ML estimates

Compound; Space group; Functional; Conduction band spin splitting parameter α_c [eV Å]
N8H16Cl2Te2Se; C2/c; ML-r²SCAN + SOC; 0.0000
Li4PuO4; Cmcm; ML-r²SCAN + SOC; 0.0000
FrPIn2Cl6; R3; ML-r²SCAN + SOC; 0.1181
NaLaTa4O12; P-1; ML-r²SCAN + SOC; 0.0000
Ge(AsO4)F; Pnma; ML-r²SCAN + SOC; 0.0000
Mg3Sn2As4; P21/c; ML-r²SCAN + SOC; 0.0000
Sr2BiAlSe5; Cmc21; ML-r²SCAN + SOC; 0.2671
FrBrO3; R3m; ML-r²SCAN + SOC; 0.2484